Estimated by a model fitted to DFT

Crystal; Case; Method; Remark; Result
zircon-type HfSiO4; Zn_Si–La_Hf complex; ML-predicted HSE; shallow levels aren't counted; (1-/2-) thermodynamic transition level below the conduction band edge 5.48 eV
baddeleyite-type HfO2; Ni_i–N_i complex; surrogate HSE; shallow levels aren't counted; (1+/0) thermodynamic transition level below the conduction band edge 3.13 eV